Estimates, from a fitted model

Columns: ML-estimated fundamental band gap [eV]; ML-estimated formation enthalpy [eV atom⁻¹]; ML-estimated Debye characteristic temperature [kelvin]; ML-estimated thermal conductivity [W/(m K)]
AlTa₄S₈: 0.34 -1.2 305 2.76
LaBe2B5O11: 7.27 -3.0 642 5.6
Nd₂Zr₁.₉Ti₀.₁O₇: 4.46 -3.8 511 1.75
Ba₁.₇K₀.₃AgSi₃: 0.49 -0.45 266 1.25
Na2Hg(GeSe3)2: 2.19 -0.59 162 0.63
LaCsGeSe₄: 2.54 -1.4 159 0.73
NaSrInSe3: 2.61 -1.4 203 1.04
Ge₀.₅₃TePb₀.₄₇: 0.48 -0.27 153 0.75
EuLiSbSe₃: 1.29 -1.2 199 0.79
Ba₃Ag₂Sn₂Se₈: 1.62 -1.2 188 0.497
Cs₂Zn(GeSe₃)₂: 2.21 -0.8 153 0.62
AlBiSe₃: 1.11 -0.65 184 0.72
LiNb₃(SO₆)₂: 3.43 -2.2 388 2.04
Na₀.₉₅Li₀.₀₅F: 10.90 -3.0 488 9.7
Ga₀.₀₆In₀.₉₄TeIr: 0.60 -0.39 220 3.32
AsNaSe3: 1.82 -0.46 166 1.07
Cs₂K₀.₉₄Na₀.₀₆Sb: 1.10 -0.54 121 0.442
HfCoW₀.₀₂₆₆Cr₀.₀₀₁₄O₃: 2.88 -2.7 449 3.81
WSe₀.₁₉S₁.₈₁: 1.98 -0.9 263 53
Al₄Rh₂W₂Se₃S₁₂: 1.46 -0.8 239 3.87
NaGdSe₂: 3.02 -1.9 235 2.19
Na₂V₂Se₃O₁₂: 2.61 -1.7 347 1.78
Ca₂BeO₂F₂: 7.30 -3.6 525 3.07
Zn₀.₈₈Ga₂Ni₀.₁₂O₄: 4.29 -2.2 547 7.5